Surrogate-model predictions

formula & system & method & remark & result \\
\hline
monoclinic HfO2 & Mo substituting for Hf beside a Mg_Hf substitution & surrogate HSE06 & - & binding energy with pair and constituents neutral 4.34 eV \\
SiC & vacancy-assisted Sn on Si sites (with V_Si) with charge -1, 4H & ML-predicted HSE06 & - & migration barrier 4.09 eV \\
Hf0.5Zr0.5O2 in hafnia's polar orthorhombic form, with Hf and Zr in alternate (001) planes & substitutional zirconium on the oxygen sublattice beside rhenium substituting for zirconium & estimated HSE06 & - & pair binding energy (Re_Zr(-1) + Zr_O(0) → Re_Zr–Zr_O(-1)) 2.58 eV \\
anatase (TiO2) & Si on O's site next to Sn on Ti's site & surrogate HSE06 & shallow levels aren't counted & location of ε(+2/0) above the valence band edge 2.96 eV \\